Machine-learning estimates, not calculations

* SrHg (110) on a trigonal La₂O₃ (011̄1) substrate: estimated r2SCAN+rVV10 (remark: this method failed a lab check: work of separation) work of separation 0.72 J/m²
* FeAl₃Si₂ (100) on a MgPd (100) substrate: estimated r2SCAN+rVV10 work of separation 3.57 J/m²
* Ti-terminated 211 MAX-type Ti₂AlN (0001)–RuAl (110) interface: estimated r2SCAN+rVV10 (remark: this method has passed no lab check, and failed one on pairs that react) work of separation 5.39 J/m²
* InN (0001)A on a Sr₂NI (0001) substrate: estimated r2SCAN+rVV10 work of separation 0.54 J/m²
* Ta₂Si (101) on a CaTi₂O₄ (001) substrate: estimated r2SCAN+rVV10 work of separation 2.47 J/m²
* P63/mcm Ta5N6(0001) on Cmcm ZrSi2(010): estimated r2SCAN+rVV10 work of separation 3.19 J/m²
* monoclinic MoO₂ (100) on an YTaO₄ (111̄) substrate: estimated r2SCAN+rVV10 (remark: this method failed a lab check: work of separation) work of separation 1.34 J/m²
* Sr₂In₂O₅ (100) on a monoclinic Al₂O₃ (100) substrate: estimated r2SCAN+rVV10 work of separation 1.11 J/m²
* ScSi (010) on a Si (111) substrate: estimated r2SCAN+rVV10 (remark: this method failed a lab check: work of separation) work of separation 2.27 J/m²
* P-3m1 CaMg2As2(10-11) on I41/a AgTcO4(101): estimated r2SCAN+rVV10 work of separation 1.09 J/m²
* PrMg (110) on a hexagonal GaN (112̄0) substrate: estimated r2SCAN+rVV10 (remark: this method failed a lab check: work of separation) work of separation 2.38 J/m²
* Ac (110) on a Mo₃Te₄ (011̄2) substrate: estimated r2SCAN+rVV10 work of separation 1.72 J/m²
* K(110) on TiSi2(001) (C54 structure): estimated r2SCAN+rVV10 (remark: this method has passed no lab check, and failed one on pairs that react) work of separation 0.79 J/m²
* P-3m1 Pd3P2S8(0001) on Fd-3m Ge(111): estimated r2SCAN+rVV10 work of separation 0.38 J/m²
* Cmcm AgCuS(100) on P3121 Se(10-10): estimated r2SCAN+rVV10 work of separation 0.3 J/m²
* CaMg₂As₂ (0001) on a GaP (111)B substrate: estimated r2SCAN+rVV10 work of separation 1.3 J/m²
* Nb₂Se (100) on a Nb₂GaC (101̄0) substrate: estimated r2SCAN+rVV10 work of separation 1.83 J/m²
* CaTiO₃ (100) on a NbRuSb (110) substrate: estimated r2SCAN+rVV10 work of separation 1.55 J/m²
* Au(111) on WSi2(110) (molybdenum disilicide structure): estimated r2SCAN+rVV10 (remark: this method has passed no lab check, and failed one on pairs that react) work of separation 2.6 J/m²
* tetragonal HfO₂ (101) on a SnF₃ (111) substrate: estimated r2SCAN+rVV10 work of separation 0.94 J/m²
* P-3m1 NiTe2(0001) on C2/c Ta6S(001): estimated r2SCAN+rVV10 work of separation 2.83 J/m²
* MgF₂ (110) on a RbCl (110) substrate: estimated r2SCAN+rVV10 work of separation 0.61 J/m²
* TlInS₂ (101̄2) on a CuAlS₂ (110) substrate: estimated r2SCAN+rVV10 work of separation 0.65 J/m²
* CrO₂ (100) on a LaMg (100) substrate: estimated r2SCAN+rVV10 work of separation 4.18 J/m²